Estimates for ideal, clean interfaces

formula	theory	remark	work of separation [J/m²]
P-4m2 InGaSb2(001) [zincblende (100)] on F-43m AlSb(110)	ML-r²SCAN+rVV10	-	0.8
niobium monoboride (010) [Cmcm]/gold(110) [Fm-3m] stack	ML-r²SCAN+rVV10	-	3.92
Pm-3m YAg(100) on I-42m Cu2CdSnS4(001)	ML-r²SCAN+rVV10	this method failed a lab check: work of separation	3.15
Bi4Se3(0001) [R-3m]/SrZn2P2(0001) [P-3m1] stack	ML-r²SCAN+rVV10	this method failed a lab check: work of separation	0.58
niobium diboride (10-11) [P6/mmm]/HoTl(110) [Pm-3m] stack	ML-r²SCAN+rVV10	-	2.49
trinickel silicide (100) [Pm-3m]/PtCoO2(0001) [R-3m] stack	ML-r²SCAN+rVV10	-	6.07
platinum monogermanide (011) [Pnma]/TiRu(100) [Pm-3m] stack	ML-r²SCAN+rVV10	-	3.65
yttrium orthoaluminate (100) [Pnma]/indium monoselenide (0001) [P-6m2] stack	ML-r²SCAN+rVV10	-	0.33